These calculated values have been blurred a little, so none is exact

Within approximate HSE06, the 1NN complex of a single Sn atom replacing Ga with the V_O defect in InGaZnO4 (space group P2/m) (an ordered alloy) is found to have a binding energy for E_F pinned at the valence band's top of -1.66 eV.
Within approximate HSE06, the Cl_O-H_i pair in monoclinic ZrO2 is found to have a binding energy for Cl_O(0) + H_i(-1) → Cl_O–H_i(-1) of 0.32 eV.